the Si1−xGex (x = 0.53125)/Si1−xGex (x = 0.5625) heterojunction on Si(001) was studied in ML-HSE06 + SOC (remark: this method failed a lab check), where its valence-band edge of Si0.46875Ge0.53125 above that of Si0.4375Ge0.5625 equals -0.03 eV. NaTbZrP4O14 (P21, monoclinic) was studied in ML-HSE06 hybrid DFT, where its optical dielectric constant equals 2.62. a Td-WTe2 contact to monolayer ZrSe2 was studied in ML-r2SCAN+rVV10 with HSE06 band edges (remark: this method failed a lab check), where its Schottky barrier height for electrons equals 0.22 eV. The (010) surface of C10H9CdNO8 (P-1) (from the bulk band edges) was studied in ML-HSE06 hybrid DFT, where its E_vac − E_VBM equals 7.16 eV. Within ML-HSE06 hybrid DFT, Nb2AlBi3MoO13 (P1, triclinic) is found to have an optical dielectric constant of 5.82. Within ML-r2SCAN+rVV10, a Pt2Si(100)/TiNb3O6(10-11) stack (remark: this method failed a lab check) is found to have an ideal work of separation (W_sep) of 1.28 J/m². Within ML-r2SCAN meta-GGA, a (101)-oriented surface of Sc4InSi2 (P42/mnm, tetragonal) is found to have a surface energy σ of 1.32 J/m². Within ML-r2SCAN meta-GGA, GaCu2SiPd4 (P321) (remark: without LO-TO splitting) is found to have a top zone-centre optical mode of 298 1/cm. Within ML-r2SCAN+rVV10 with HSE06 band edges, Al(100) on top of BiOCl(001) (remark: this method failed a lab check) is found to have a Schottky barrier height for electrons of -0.29 eV. Within ML-r2SCAN meta-GGA, amorphous SiO2/HfO2 with an oxide layer of 75% Gd and 25% Y (remark: a learned potential made the glass; this method failed a lab check; the HfO2 is largely crystalline) is found to have a Vt shift of -0.439 V. Within ML-r2SCAN+rVV10, La4PtPS2 (P2/m, monoclinic) is found to have an enthalpy of formation of -1.94 eV atom⁻¹. Within ML-r2SCAN with HSE06 band edges, Si(001) with a MgEr overlayer (remark: this method failed a lab check; 4f levels left out) is found to have a Schottky barrier height for electrons of 0.09 eV.